{"compound": "MgGeAs2(110) (I-42d) covered by CdS(111)A (F-43m)", "method": "ML-r2SCAN+rVV10 with HSE06 band edges", "valence offset (film less substrate) [eV]": -1.1}
{"compound": "KI(100) (Fm-3m) covered by Cu3TaS4(100) (P-43m)", "method": "ML-r2SCAN+rVV10 with HSE06 band edges", "valence offset (film less substrate) [eV]": 0.7}
{"compound": "InP(110) (F-43m) covered by YCrO3(100) (Pnma)", "method": "ML-r2SCAN+rVV10 with HSE06 band edges", "valence offset (film less substrate) [eV]": -1.5}
{"compound": "Cd2GeAs4(001) (Pnma) covered by PrOBr(001) (P4/nmm)", "method": "ML-r2SCAN+rVV10 with HSE06 band edges", "remark": "4f levels left out", "valence offset (film less substrate) [eV]": -2.8}
{"compound": "Pmc21 ScAlN2(010) [wurtzite (10-10)] on Cmce Bi2TeO6(010)", "method": "ML-r2SCAN+rVV10 with HSE06 band edges", "valence offset (film less substrate) [eV]": 1.0}
{"compound": "HfSiO4(100) (I41/amd) covered by SrF2(111) (Fm-3m)", "method": "ML-r2SCAN+rVV10 with HSE06 band edges", "valence offset (film less substrate) [eV]": -1.4}
{"compound": "Gd3GaO6(110) (Cmc21) covered by NaCl(110) (Fm-3m)", "method": "ML-r2SCAN+rVV10 with HSE06 band edges", "remark": "4f levels left out", "valence offset (film less substrate) [eV]": -1.1}
{"compound": "LiAlSi(110) (F-43m) covered by SnSe(100) (Pnma)", "method": "ML-r2SCAN+rVV10 with HSE06 band edges", "valence offset (film less substrate) [eV]": -0.7}
{"compound": "TiNiSn(110) (F-43m) covered by LaScO3(100) (Pnma)", "method": "ML-r2SCAN+rVV10 with HSE06 band edges", "valence offset (film less substrate) [eV]": -3.5}
{"compound": "MoS2(0001) (P63/mmc) covered by SrTe(100) (Fm-3m)", "method": "ML-r2SCAN+rVV10 with HSE06 band edges", "valence offset (film less substrate) [eV]": 0.9}
{"compound": "Fm-3m SrSe(100) on I-4 InPS4(100)", "method": "ML-r2SCAN+rVV10 with HSE06 band edges", "valence offset (film less substrate) [eV]": 2.2}
{"compound": "CaF2(110) (Fm-3m) covered by Ag3PO4(110) (P-43n)", "method": "ML-r2SCAN+rVV10 with HSE06 band edges", "valence offset (film less substrate) [eV]": 3.4}
{"compound": "ZnAs2(100) (P21/c) covered by PbS(100) (Fm-3m)", "method": "ML-r2SCAN+rVV10 with HSE06 band edges", "valence offset (film less substrate) [eV]": -0.3}
{"compound": "Al2O3(01-12) (R-3c) covered by BaCl2(001) (Pnma)", "method": "ML-r2SCAN+rVV10 with HSE06 band edges", "valence offset (film less substrate) [eV]": 0.2}
{"compound": "SnSe(010) (Cmcm) covered by InGaO3(11-20) (P63/mmc), coincidence cell 2", "method": "ML-r2SCAN+rVV10 with HSE06 band edges", "valence offset (film less substrate) [eV]": -3.0}
{"compound": "InP(111)B (F-43m) covered by AgTaF6(001) (P42/mcm)", "method": "ML-r2SCAN+rVV10 with HSE06 band edges", "valence offset (film less substrate) [eV]": -2.9}
{"compound": "PbTe(110) (Fm-3m) covered by SrAl4O7(001) (C2/c), coincidence cell 2", "method": "ML-r2SCAN+rVV10 with HSE06 band edges", "valence offset (film less substrate) [eV]": -2.7}
{"compound": "SrCl2(111) (Fm-3m) covered by SrZn2As2(0001) (P-3m1)", "method": "ML-r2SCAN+rVV10 with HSE06 band edges", "valence offset (film less substrate) [eV]": 4.0}
{"compound": "Ba3SiO5(112) (I4/mcm) covered by Gd3Ga5O12(110) (Ia-3d)", "method": "ML-r2SCAN+rVV10 with HSE06 band edges", "remark": "4f levels left out", "valence offset (film less substrate) [eV]": -1.7}
{"compound": "P-43m Cu3NbS4(110) on I4/mmm Dy2O2Te(103)", "method": "ML-r2SCAN+rVV10 with HSE06 band edges", "remark": "4f levels left out", "valence offset (film less substrate) [eV]": -0.8}
{"compound": "Fm-3m BaO(100) on F-43m InP(110)", "method": "ML-r2SCAN+rVV10 with HSE06 band edges", "valence offset (film less substrate) [eV]": -1.0}
{"compound": "Cs2P3(111) (Fmmm) covered by ZnTe(110) (F-43m), coincidence cell 3", "method": "ML-r2SCAN+rVV10 with HSE06 band edges", "valence offset (film less substrate) [eV]": -1.0}
{"compound": "Sr2TiO4(001) (I4/mmm) covered by ZnS(10-10) (P63mc) [4H polytype]", "method": "ML-r2SCAN+rVV10 with HSE06 band edges", "valence offset (film less substrate) [eV]": 0.9}
{"compound": "NaBr(100) (Fm-3m) covered by K2SnCl6(110) (Fm-3m)", "method": "ML-r2SCAN+rVV10 with HSE06 band edges", "valence offset (film less substrate) [eV]": -1.4}